{"compound": "Sn2LaSb2", "space_group": "#129", "method": "ML-DFT-r2SCAN", "elastic constant C66 [GPa]": 32.9}
{"compound": "Bi2MgO4", "space_group": "#72", "method": "ML-r2SCAN+U", "elastic constant C66 [GPa]": 29.3}
{"compound": "Rh2W2V", "space_group": "#12", "method": "ML-DFT-r2SCAN", "elastic constant C66 [GPa]": 155.0}
{"compound": "Zn3FeY2", "space_group": "#25", "method": "ML-DFT-r2SCAN", "elastic constant C66 [GPa]": 40.4}
{"compound": "Y16Si2B6O37", "space_group": "#12", "method": "ML-DFT-r2SCAN", "elastic constant C66 [GPa]": 70.3}
{"compound": "ScAlCuTe2Se2", "space_group": "P21/m", "method": "ML-r2SCAN+rVV10", "elastic constant C66 [GPa]": 16.1}
{"compound": "Al2Ag2Te3S", "space_group": "#5", "method": "ML-r2SCAN+rVV10 and r2SCAN", "elastic constant C66 [GPa]": 23.4}
{"compound": "NbLaB4", "space_group": "#71", "method": "ML-DFT-r2SCAN", "elastic constant C66 [GPa]": 191.6}
{"compound": "TiSi2Al4", "space_group": "#12", "method": "ML-DFT-r2SCAN", "elastic constant C66 [GPa]": 63.8}
{"compound": "Tl2PoBr6", "space_group": "#87", "method": "ML-r2SCAN+rVV10", "elastic constant C66 [GPa]": 8.5}
{"compound": "Nb2MnF12", "space_group": "#2", "method": "ML-r2SCAN+U+rVV10", "elastic constant C66 [GPa]": 12.6}
{"compound": "I13H11ClCuP3", "space_group": "#36", "method": "ML-r2SCAN+rVV10", "elastic constant C66 [GPa]": 4.3}